non-crystalline La$_{0.54}$Sb$_{0.25}$As$_{0.21}$ | ML-r2SCAN (remark: a learned potential made the glass) | static dielectric constant 24.3
non-crystalline Zn$_{0.48}$In$_{0.32}$Zr$_{0.2}$O$_{1.36}$ | ML-r2SCAN (remark: a learned potential made the glass) | static dielectric constant 16.8
B<sub>2</sub>O<sub>3</sub>-ZrO<sub>2</sub>-MgO-SiO<sub>2</sub> glass (molar ratio 42.9:30:20:7.1) | ML-r2SCAN (remark: a learned potential made the glass) | static dielectric constant 8.0
non-crystalline silicon boron aluminum oxynitride (Si$_{0.42}$B$_{0.35}$Al$_{0.23}$O$_{1.537}$N$_{0.116}$) | ML-r2SCAN (remark: a learned potential made the glass) | static dielectric constant 4.51
amorphous Si65B21P14 oxide | ML-r2SCAN (remark: a learned potential made the glass) | static dielectric constant 3.83
non-crystalline P$_{0.89}$As$_{0.11}$ | ML-r2SCAN (remark: a learned potential made the glass) | static dielectric constant 10.3
non-crystalline silicon zinc barium oxynitride (Si$_{0.72}$Zn$_{0.2}$Ba$_{0.08}$O$_{0.545}$N$_{0.784}$) | ML-r2SCAN (remark: a learned potential made the glass) | static dielectric constant 9.1
non-crystalline magnesium aluminum oxynitride (Mg$_{0.68}$Al$_{0.32}$O$_{0.326}$N$_{0.556}$) | ML-r2SCAN (remark: a learned potential made the glass) | static dielectric constant 11.0